Estimates from a network trained on simulations for known or invented materials (not calculations)

Bi8 Cd1 O24 Sr3 (P-31m) | ML-r2SCAN+rVV10 | ΔH<sub>f</sub> -1.38 eV/atom